A fitted model's guesses for possibly hypothetical materials (not calculations)

| Formula | Method | Remark | Valence band offset Ev(In0.75Al0.0625Ga0.1875As) − Ev(Hg0.25Zn0.75S0.0625Se0.9375) [eV] |
|---|---|---|---|
| In0.75Al0.0625Ga0.1875As/Hg0.25Zn0.75S0.0625Se0.9375 on GaAs(001) | ML-HSE06 + spin-orbit coupling | this method failed a lab check | 0.80 |